MgP2 (Pna21) by ML-r2SCAN => electronic contribution to the dielectric constant from r2SCAN 6.9
C20H18N2O8 (P-1) by ML-HSE06 => ε_inf 3.0
Sr5Ca5Sb2As2O4 (Cc) by ML-r2SCAN => electronic contribution to the dielectric constant from r2SCAN 6.5
Y3MnGaS7 (P63) by ML-r2SCAN => electronic contribution to the dielectric constant from r2SCAN 6.8